Surrogate-model predictions

According to estimated r²SCAN+rVV10, P63/mmc Ti2AlC(0001) on I-42d CuAlS2(101) (remark: this method failed a lab check: work of separation) has an ideal work of separation of 2.69 J/m2.
At the estimated r²SCAN+rVV10 level, the L12 ThRh₃(111)/orthorhombic RuP₂(001) interface (remark: this method failed a lab check: work of separation) shows an ideal work of separation of 3.94 J/m2.
At the estimated r²SCAN+rVV10 level, P63/mmc Zr(0001) on Cmcm YGe(001) shows an ideal work of separation of 2.64 J/m2.
At the estimated r²SCAN+rVV10 level, the hexagonal MoP(10-10)/orthorhombic Ca₂SnO₄(101) interface (remark: this method failed a lab check: work of separation) shows an ideal work of separation of 1.1 J/m2.
At the estimated r²SCAN+rVV10 level, the cubic LaMg(110)/tetragonal FeNi(101) interface shows an ideal work of separation of 2.84 J/m2.
According to estimated r²SCAN+rVV10, the rhombohedral Bi₄Se₃(0001)/hexagonal CuS(0001) interface has an ideal work of separation of 0.69 J/m2.
According to estimated r²SCAN+rVV10, the cubic LaSe(100)/B3 BeTe(110) interface (remark: this method failed a lab check: work of separation) has an ideal work of separation of 0.56 J/m2.
According to estimated r²SCAN+rVV10, the interface between Ni(001) and CuAl2-type Mo₂B(101) (remark: this method has passed no lab check, and failed one on pairs that react) has an ideal work of separation of 4.72 J/m2.
According to estimated r²SCAN+rVV10, the orthorhombic FeAl₆(100)/orthorhombic YF₃(010) interface (remark: this method failed a lab check: work of separation) has an ideal work of separation of 0.62 J/m2.
According to estimated r²SCAN+rVV10, the tetragonal Ta₄N₅(001)/tetragonal BaTiO₃(110) interface (remark: this method failed a lab check: work of separation) has an ideal work of separation of 2.14 J/m2.
At the estimated r²SCAN+rVV10 level, P63/mmc Ti2AlC(0001) on Pm-3m YMg(111) shows an ideal work of separation of 2.81 J/m2.
At the estimated r²SCAN+rVV10 level, the hexagonal close-packed Lu(10-10)/orthorhombic BaAg₂(011) interface shows an ideal work of separation of 1.62 J/m2.
At the estimated r²SCAN+rVV10 level, the cubic ScB₁₂(100)/cubic C(100) interface (remark: this method failed a lab check: work of separation) shows an ideal work of separation of 5.53 J/m2.
According to estimated r²SCAN+rVV10, the cubic PmPo(100)/rhombohedral NiS(02-21) interface has an ideal work of separation of 1.56 J/m2.
According to estimated r²SCAN+rVV10, I-42d CuBSe2(101) on F-43m BN(110) has an ideal work of separation of 0.61 J/m2.
According to estimated r²SCAN+rVV10, the TiSi₂(010) [Fddd]/wurtzite-derived Mg₂PN₃(100) interface (remark: this method failed a lab check: work of separation) has an ideal work of separation of 1.17 J/m2.